Estimates, from a fitted model

For each compound: ML-estimated band gap E_g [eV]; ML-estimated bulk modulus B [GPa]
Na2Sb8Se3 0.99 28
Ba3YTmS6 2.77 55
Bi1.96W0.04O3 3.02 58
La5As2Se9Cl3 1.97 47
RbEuSiSnS5 2.03 27
ordered FeBr0.75I0.25O 2.01 31
Si0.2P0.8 1.12 44
Tl0.892Ga5.503S6.9966Se0.6084 (No. 111) 2.69 47
Y2CdTe4 1.19 45
CaCd1.9Zn0.1P2 1.57 64
Cs2SiBr5.77Cl0.23 3.82 11
CsGdHgTe3 1.83 21
Tl6Dy21S34Cl 2.19 62
NaFe(TeO4)2 2.39 100
Al(NO3)3 5.05 17
Sn0.7Ge0.3O2 3.87 220
GaNi0.04N0.96 2.95 190
Hf1.04Ta0.96N3.03Se0.12 1.59 240
MnS2O5 (No. 15) 4.07 30
Mg0.7Cd0.3S 3.94 60
Tb0.01Gd0.98Al0.98Ga0.02Eu0.01O3 7.07 200
Ag2Al2GeSe6 2.25 40
K2MgGe3Se8 2.21 20
B3C2N7Se 3.64 30